Estimates, from a fitted model

For each compound: ML-estimated static dielectric constant; ML-estimated enthalpy of formation [eV/atom]; ML-estimated atomic volume [Å³]; ML-estimated highest zone-center phonon frequency [cm^-1]
Mg3Sm9Fe5Ge3O30 | 21 -2.92 11.76 730
Ba1.17Ca0.75Nd0.04Ce0.04MgSi2O7 | 9 -3.37 13.72 1000
P2_1/c BiCl3O9 | 12 -0.25 15.35 1100
Sr5Ta2.17Nb1.83O15 | 35 -3.28 13.44 900
Ca2Te3AsPO9 | 11 -1.97 16.36 970
Sr0.47Ca0.53MnO3 | 37 -2.56 10.82 730
FeTa2F12 | 6.3 -3.18 14.01 750